Estimated by a model fitted to DFT

Compound & Method & Remark & Separation work [J/m²] \\
\hline
L12 Ni3Si(100)/cubic AlP(100) interface & ML-estimated r2SCAN+rVV10 & this method failed a lab check: work of separation & 3.8 \\
orthorhombic IrGe(001)/cubic ZnSe(110) interface & ML-estimated r2SCAN+rVV10 & this method failed a lab check: work of separation & 0.87 \\